Estimated by a model fitted to DFT

1. Fd-3m NdMg2(111) on R-3m PtTe(0001): ML-r2SCAN+rVV10 work of separation W_sep 2 J/m2
2. Pm-3n Nb3Au(110) on Pm-3m ThTe(110): ML-r2SCAN+rVV10 work of separation W_sep 2.63 J/m2